Estimates for ideal, clean interfaces

| Formula | Theory | Remark | Result |
|---|---|---|---|
| F-43m SiC(110) on P-43m Cu3TaTe4(110) | estimated r2SCAN+rVV10 | - | work of interfacial separation 1.02 J/m^2 |
| AgAlSe₂(101) with a HfSiS(001) overlayer | estimated r2SCAN+rVV10 | this method failed a lab check: work of separation | work of interfacial separation 0.3 J/m^2 |
| Pd₃B(110) with a Ti(10-10) overlayer | estimated r2SCAN+rVV10 | - | work of interfacial separation 4.51 J/m^2 |
| Hf₅Ge₃(10-11) with an YGe(010) overlayer | estimated r2SCAN+rVV10 | - | work of interfacial separation 2.65 J/m^2 |
| V₃Si(111) with a Sr₂Ru₃O₁₀(100) overlayer | estimated r2SCAN+rVV10 | - | work of interfacial separation 3.66 J/m^2 |
| VB₂(10-11) with a TiSi₂(111) (Fddd) overlayer | estimated r2SCAN+rVV10 | - | work of interfacial separation 2.47 J/m^2 |
| VN(100) with a NbRh₃(100) overlayer | estimated r2SCAN+rVV10 | - | work of interfacial separation 3.01 J/m^2 |
| SrNb₄O₆(001) with a LaZn(100) overlayer | estimated r2SCAN+rVV10 | - | work of interfacial separation 2.3 J/m^2 |
| Cu₃NbSe₄(100) with a PrOI(001) overlayer | estimated r2SCAN+rVV10 | - | work of interfacial separation 0.44 J/m^2 |
| GaAs(110) with a NaBr(110) overlayer | estimated r2SCAN+rVV10 | - | work of interfacial separation 0.6 J/m^2 |
| interface between Sr(001) and Sn-terminated Zr₂SnC(0001) | estimated r2SCAN+rVV10 | this method has passed no lab check, and failed one on pairs that react | work of separation (WoS) 2.04 J/m^2 |
| LaCuO₃(11-20) with a Mo₃B₂(110) overlayer | estimated r2SCAN+rVV10 | - | work of interfacial separation 5.21 J/m^2 |